Li<sub>2</sub>MgSe<sub>4</sub>Sn (space group I-4, No. 82)
functional: ML-r²SCAN
bulk elastic modulus: 33.1 GPa